To the reader: each result here is what a machine-learned model estimates the named functional would give, not a calculation or measurement. Some random noise has been added.

Modelling one Fe atom in an interstitial position as a nearest neighbour of the P-on-N substitution in cubic BN with ML-HSE06, one finds that the pair stabilization energy (energy saved by combining two neutral defects into a neutral complex) is 0.6 eV.
With exchange and correlation described by ML-HSE06, the pair dissociation energy (energy needed to split the neutral pair into isolated neutral defects) for a single B interstitial and substitutional Sr on the Al site side by side in Al2O3 (C2/m) is about 6.81 eV.
The ML-r2SCAN data give the work of adhesion (energy per area to part the interface into relaxed surfaces, leaving the impurity where the energy is lower) for Pt(111) on rutile-type GeO2(101) with O at 2.2 atoms per nm² between them (remark: not checked against measurements) as 0.75 J/m².
The ML-HSE06 value of the interstitial binding energy (relative to the existing neutral cluster and a distant neutral interstitial, positive if bound) for O at an interstitial site held at a vacancy decorated with four P on adjacent substitutional sites in Ge (Fd-3m) is 1.0 eV.
For Si2N2O (Cmc21) containing the Re-on-Si substitution and the Na-on-N substitution as nearest neighbours (remark: all defects neutral), the binding energy expected from ML-HSE06 is 1.9 eV.
Note that the ML-HSE06 binding energy (neutral pair relative to its separate neutral parts, positive if bound) for a substitutional Ca atom next to a single La atom replacing Ge in Ge is about 2.54 eV.
